Compound  Symmetry  Functional  Refraction index
Mg2Mn5BeP6O28  P-1  ML-r2SCAN+U and HSE06  1.91
CuNb3LiI3O14  P-1, no. 2  ML-HSE06  2.12
CsGeIO6  C2/c  ML-HSE06  1.70
Ga2TeSe2  I41md, no. 109  ML-r2SCAN, of the electrons alone, at long wavelengths  2.55
InCu3BaS4  Ama2, no. 40  ML-HSE06  2.50
HfZrO4 (HZO)  P1, no. 1  ML-HSE06  2.12
ZnSr11Sb2As3P3  P1, no. 1  ML-r2SCAN and r2SCAN+rVV10  2.80
CdBiO2I  I4mm, no. 107  ML-r2SCAN, of the electrons alone, at long wavelengths  2.43
olivine-type calcium thiosilicate  -  ML-r2SCAN and r2SCAN+rVV10  2.02
CuAl2Ca28HO32  Pmmm, no. 47  ML-r2SCAN  1.91
YTaO4 (yttrium tantalate)  C2/c, no. 15  ML-HSE06  2.02
Gd2Te3 (gadolinium(III) telluride)  C2/m, no. 12  ML-r2SCAN and r2SCAN+rVV10  2.99
Ir2N3O15  P-1, no. 2  ML-r2SCAN and HSE06  2.02
AgNiSe2O8  C2/m, no. 12  ML-PBEsol+U  2.38
BiSc3Ge6Te12  P-1  ML-HSE06  4.26
titanite-type AlCaSiO4F  -  ML-HSE06  1.653
Bi2MgO4  C2/m, no. 12  ML-HSE06  2.19
Zr3MgSr2Se3O18  P-31c, no. 163  ML-HSE06  1.79
Ag3SbSe4  Pmn21, no. 31  ML-r2SCANh, of the electrons alone, at long wavelengths  2.91
Ta2O5H2  C2/m, no. 12  ML-HSE06  2.00
TiMg2S4  Imma, no. 74  ML-HSE06  2.53
InF3 (indium(III) fluoride)  R-3c, no. 167  ML-HSE06  1.466
NbYNi2O6  Fm-3m, no. 225  ML-HSE06  2.17
Nb2ZrBeO8  C2, no. 5  ML-HSE06, of the electrons alone, at long wavelengths  2.18
SrBe2O2  I41/amd  ML-HSE06, of the electrons alone, at long wavelengths  1.97
Co3Si4O10Cl2  P-1, no. 2  ML-r2SCAN+U and HSE06  1.68
TbH3Ge3O6  R3m, no. 160  ML-HSE06  1.75
Ho(HCO2)3  R3m, no. 160  ML-HSE06  1.70
GaAsS3  Pnma, no. 62  ML-r2SCAN and r2SCAN+rVV10  2.72
Cs2MoCl6 (cesium hexachloromolybdate(IV))  Fm-3m, no. 225  ML-r2SCAN+U+rVV10 and HSE06  1.75
CuYRaSe3  Cmcm, no. 63  ML-HSE06  2.50
InCdGe3P5  Fddd, no. 70  ML-r2SCAN and r2SCAN+rVV10  3.53